# Learned estimates of DFT results for possibly hypothetical materials (not simulated directly)

With ML-DFT (r2SCAN), we obtain for orthorhombic La4Hf2Mg2Mn8Pd7 (Cmcm) a width of hyperbolic range of 0.000 eV.
Calculations on rhombohedral Ba2Pd4AlSi3 (R-3m) with ML-DFT (r2SCAN) yield a width of hyperbolic range of 0.000 eV.
Calculations on tetragonal Zr8CuAg3 (P4/mmm) with ML-DFT (r2SCAN) yield a width of hyperbolic range of 0.000 eV.
With ML-DFT (r2SCAN), we obtain for hexagonal Mg3Al2SrIn3 (P-62m) a width of hyperbolic range of 0.000 eV.
With ML-DFT (r2SCAN), we obtain for hexagonal Ti4FAlN2 (P-6m2) a width of hyperbolic range of 0.000 eV.
Calculations on orthorhombic La2Mn9Al16 (Immm) with ML-DFT (r2SCAN) yield a width of hyperbolic range of 0.000 eV.
Calculations on ErFeGa (Pnma) with ML-DFT (r2SCAN) yield a width of hyperbolic range of 0.000 eV.
Calculations on trigonal La9Zn6CrIn2Pd30 (P-3m1) with ML-DFT (r2SCAN) yield a width of hyperbolic range of 0.000 eV.
Calculations on tetragonal Ni5SnS2 (I4/mmm) with ML-r2SCAN+rVV10 yield a width of hyperbolic range of 0.001 eV.
With ML-DFT (r2SCAN), we obtain for tetragonal AlZnGa2Si2Pd2 (I-42m) a width of hyperbolic range of 0.000 eV.
Calculations on Ca2RuIrAs2 (P-4m2) with ML-DFT (r2SCAN) yield a width of hyperbolic range of 0.000 eV.
Calculations on HfRh4Si2 (Pnma) with ML-DFT (r2SCAN) yield a width of hyperbolic range of 0.000 eV.